Learned estimates of DFT results for materials that may not exist (not first-principles results)

PRuSe (No. 14), N_Se defect
functional: ML-HSE06
remark: further charges may be stable
(-/0) charge transition level above the VBM: 0.41 eV

CuFeMg10O52Pa16 (No. 2)
functional: ML-r2SCAN+U
estimated energy band gap: 1.23 eV

PtRu2Al4 (I4/mmm), (310) surface
functional: ML-r2SCAN
ΔE_NH3* (r2SCAN): -1.12 eV

Sr2Ta2O7 (Fd-3m), (111) surface
functional: ML-r2SCAN+D4
IP: 4.92 eV

HfVIn3Ni9Rh (Pbam), (110) surface
functional: ML-r2SCAN
work function φ: 4.38 eV

(010)-oriented AuIn2Pd5 surface (No. 55)
functional: ML-r2SCAN
work function φ: 4.53 eV

Ca6Nb3O27Ru4Sc (No. 9), temperature: 300 K
functional: ML-r2SCAN
phonon thermal conductivity of the isotopically pure crystal: 1.89 W/(m K)

F6SiSr (No. 193)
functional: ML-HSE06
estimated energy band gap: 9.84 eV